Surrogate-model predictions:

Calculations on the a-SiO<sub>2</sub>/a-HfO<sub>2</sub> heterostructure with a ternary oxide interlayer of 75 cation% Yb and 25 cation% Li with ML-r2SCAN (remark: a learned potential made the glass; this method failed a lab check; the HfO2 is largely crystalline) yield a ΔV<sub>th</sub> of -0.50 V. Calculations on the a-SiO<sub>2</sub>/a-HfO<sub>2</sub> heterostructure with a ternary oxide interlayer of 50 cation% Mo and 50 cation% Na with ML-r2SCAN (remark: a learned potential made the glass; this method failed a lab check; the HfO2 is largely crystalline) yield a ΔV<sub>th</sub> of -1.09 V. Calculations on the a-SiO<sub>2</sub>/a-HfO<sub>2</sub> heterostructure with a ternary oxide interlayer of 50 cation% Dy and 50 cation% Tc with ML-r2SCAN (remark: a learned potential made the glass; this method failed a lab check; the HfO2 is largely crystalline) yield a ΔV<sub>th</sub> of -0.29 V. Calculations on the a-SiO<sub>2</sub>/a-HfO<sub>2</sub> heterostructure with a ternary oxide interlayer of 50 cation% Sr and 50 cation% Ra with ML-r2SCAN (remark: a learned potential made the glass; this method failed a lab check; the HfO2 is largely crystalline) yield a ΔV<sub>th</sub> of -1.19 V. With ML-r2SCAN, we obtain for the a-SiO<sub>2</sub>/a-HfO<sub>2</sub> heterostructure with a ternary oxide interlayer of 75 cation% Ho and 25 cation% V (remark: a learned potential made the glass; this method failed a lab check; the HfO2 is largely crystalline) a ΔV<sub>th</sub> of -0.26 V. With ML-r2SCAN, we obtain for the a-SiO<sub>2</sub>/a-HfO<sub>2</sub> heterostructure with a ternary oxide interlayer of 75 cation% La and 25 cation% Nd (remark: a learned potential made the glass; this method failed a lab check; the HfO2 is largely crystalline) a ΔV<sub>th</sub> of -0.63 V. With ML-r2SCAN, we obtain for amorphous SiO2/HfO2 with an oxide layer of 50% Mg and 50% Rb (remark: a learned potential made the glass; this method failed a lab check; the HfO2 is largely crystalline) a ΔV<sub>th</sub> of -1.28 V. Calculations on the a-SiO<sub>2</sub>/a-HfO<sub>2</sub> heterostructure with a ternary oxide interlayer of 50 cation% Be and 50 cation% Li with ML-r2SCAN (remark: a learned potential made the glass; this method failed a lab check; the HfO2 is largely crystalline) yield a ΔV<sub>th</sub> of -0.45 V. With ML-r2SCAN, we obtain for the a-SiO<sub>2</sub>/a-HfO<sub>2</sub> heterostructure with a ternary oxide interlayer of 50 cation% Zn and 50 cation% Sn (remark: a learned potential made the glass; this method failed a lab check; the HfO2 is largely crystalline) a ΔV<sub>th</sub> of -0.12 V. With ML-r2SCAN, we obtain for the a-SiO<sub>2</sub>/a-HfO<sub>2</sub> heterostructure with a ternary oxide interlayer of 75 cation% Sn and 25 cation% Ba (remark: a learned potential made the glass; this method failed a lab check; the HfO2 is largely crystalline) a ΔV<sub>th</sub> of -0.44 V. With ML-r2SCAN, we obtain for the a-SiO<sub>2</sub>/a-HfO<sub>2</sub> heterostructure with a ternary oxide interlayer of 75 cation% V and 25 cation% Mg (remark: a learned potential made the glass; this method failed a lab check; the HfO2 is largely crystalline) a ΔV<sub>th</sub> of -0.20 V. With ML-r2SCAN, we obtain for the a-SiO<sub>2</sub>/a-HfO<sub>2</sub> heterostructure with a ternary oxide interlayer of 50 cation% In and 50 cation% Lu (remark: a learned potential made the glass; this method failed a lab check; the HfO2 is largely crystalline) a ΔV<sub>th</sub> of -0.17 V. With ML-r2SCAN, we obtain for the a-SiO<sub>2</sub>/a-HfO<sub>2</sub> heterostructure with a ternary oxide interlayer of 75 cation% Sn and 25 cation% Ti (remark: a learned potential made the glass; this method failed a lab check; the HfO2 is largely crystalline) a ΔV<sub>th</sub> of -0.07 V. Calculations on amorphous SiO2/HfO2 with an oxide layer of 50% In and 50% Pa with ML-r2SCAN (remark: a learned potential made the glass; this method failed a lab check; the HfO2 is largely crystalline) yield a ΔV<sub>th</sub> of -0.14 V. With ML-r2SCAN, we obtain for the a-SiO<sub>2</sub>/a-HfO<sub>2</sub> heterostructure with a ternary oxide interlayer of 75 cation% Mo and 25 cation% Ge (remark: a learned potential made the glass; this method failed a lab check; the HfO2 is largely crystalline) a ΔV<sub>th</sub> of -0.20 V. With ML-r2SCAN, we obtain for the a-SiO<sub>2</sub>/a-HfO<sub>2</sub> heterostructure with a ternary oxide interlayer of 75 cation% Rb and 25 cation% Lu (remark: a learned potential made the glass; this method failed a lab check; the HfO2 is largely crystalline) a ΔV<sub>th</sub> of -1.69 V. Calculations on amorphous SiO2/HfO2 with an oxide layer of 50% Al and 50% Ba with ML-r2SCAN (remark: a learned potential made the glass; this method failed a lab check; the HfO2 is largely crystalline) yield a ΔV<sub>th</sub> of -0.74 V. With ML-r2SCAN, we obtain for amorphous SiO2/HfO2 with an oxide layer of 75% Ga and 25% Li (remark: a learned potential made the glass; this method failed a lab check; the HfO2 is largely crystalline) a ΔV<sub>th</sub> of -0.30 V. Calculations on the a-SiO<sub>2</sub>/a-HfO<sub>2</sub> heterostructure with a ternary oxide interlayer of 75 cation% Nd and 25 cation% V with ML-r2SCAN (remark: a learned potential made the glass; this method failed a lab check; the HfO2 is largely crystalline) yield a ΔV<sub>th</sub> of -0.44 V. Calculations on amorphous SiO2/HfO2 with an oxide layer of 75% Rb and 25% Eu with ML-r2SCAN (remark: a learned potential made the glass; this method failed a lab check; the HfO2 is largely crystalline) yield a ΔV<sub>th</sub> of -1.81 V. With ML-r2SCAN, we obtain for amorphous SiO2/HfO2 with an oxide layer of 75% Te and 25% Ti (remark: a learned potential made the glass; this method failed a lab check; the HfO2 is largely crystalline) a ΔV<sub>th</sub> of -0.78 V. Calculations on the a-SiO<sub>2</sub>/a-HfO<sub>2</sub> heterostructure with a ternary oxide interlayer of 50 cation% Ti and 50 cation% Sr with ML-r2SCAN (remark: a learned potential made the glass; this method failed a lab check; the HfO2 is largely crystalline) yield a ΔV<sub>th</sub> of -0.64 V. With ML-r2SCAN, we obtain for amorphous SiO2/HfO2 with an oxide layer of 50% Be and 50% Mg (remark: a learned potential made the glass; this method failed a lab check; the HfO2 is largely crystalline) a ΔV<sub>th</sub> of -0.15 V. With ML-r2SCAN, we obtain for the a-SiO<sub>2</sub>/a-HfO<sub>2</sub> heterostructure with a ternary oxide interlayer of 50 cation% Be and 50 cation% Tm (remark: a learned potential made the glass; this method failed a lab check; the HfO2 is largely crystalline) a ΔV<sub>th</sub> of -0.13 V. With ML-r2SCAN, we obtain for the a-SiO<sub>2</sub>/a-HfO<sub>2</sub> heterostructure with a ternary oxide interlayer of 75 cation% Ti and 25 cation% Bi (remark: a learned potential made the glass; this method failed a lab check; the HfO2 is largely crystalline) a ΔV<sub>th</sub> of -0.26 V. With ML-r2SCAN, we obtain for amorphous SiO2/HfO2 with an oxide layer of Te, at 10.9×10¹⁴ cations/cm² (remark: a learned potential made the glass; this method failed a lab check; the HfO2 is largely crystalline) a ΔV<sub>th</sub> of -0.91 V. With ML-r2SCAN, we obtain for amorphous SiO2/HfO2 with an oxide layer of 75% Mo and 25% Lu (remark: a learned potential made the glass; this method failed a lab check; the HfO2 is largely crystalline) a ΔV<sub>th</sub> of -0.17 V. With ML-r2SCAN, we obtain for the a-SiO<sub>2</sub>/a-HfO<sub>2</sub> heterostructure with a ternary oxide interlayer of 50 cation% Al and 50 cation% Sc (remark: a learned potential made the glass; this method failed a lab check; the HfO2 is largely crystalline) a ΔV<sub>th</sub> of -0.02 V. Calculations on the a-SiO<sub>2</sub>/a-HfO<sub>2</sub> heterostructure with a ternary oxide interlayer of 50 cation% Gd and 50 cation% La with ML-r2SCAN (remark: a learned potential made the glass; this method failed a lab check; the HfO2 is largely crystalline) yield a ΔV<sub>th</sub> of -0.56 V. With ML-r2SCAN, we obtain for amorphous SiO2/HfO2 with an oxide layer of 75% Ac and 25% Ca (remark: a learned potential made the glass; this method failed a lab check; the HfO2 is largely crystalline) a ΔV<sub>th</sub> of -0.69 V. Calculations on the a-SiO<sub>2</sub>/a-HfO<sub>2</sub> heterostructure with a ternary oxide interlayer of 75 cation% Sm and 25 cation% C with ML-r2SCAN (remark: a learned potential made the glass; this method failed a lab check; the HfO2 is largely crystalline) yield a ΔV<sub>th</sub> of -0.47 V.